* single-layer TiS₃ in contact with PtTe: ML-r2SCAN+rVV10 W_ad (unrelaxed) 0.34 J/m^2
* monolayer WSSe (S side down) on Rh(111): ML-r2SCAN+rVV10 W_ad (unrelaxed) 1.43 J/m^2
* single-layer PtSe₂ in contact with Ru(11-20): ML-r2SCAN+rVV10 W_ad (unrelaxed) 3.88 J/m^2
* single-layer PtS₂ in contact with TaC(100): ML-r2SCAN+rVV10 W_ad (unrelaxed) 1.27 J/m^2
* monolayer WSe2 on ZrSiS: ML-r2SCAN+rVV10 W_ad (unrelaxed) 0.31 J/m^2
* single-layer MoSi₂N₄ in contact with Td-WTe₂: ML-r2SCAN+rVV10 W_ad (unrelaxed) 0.26 J/m^2
* single-layer MoTe₂ in contact with Ti(11-20): ML-r2SCAN+rVV10 W_ad (unrelaxed) 2.40 J/m^2
* single-layer SnSe in contact with CoSi₂(111): ML-r2SCAN+rVV10 W_ad (unrelaxed) 0.94 J/m^2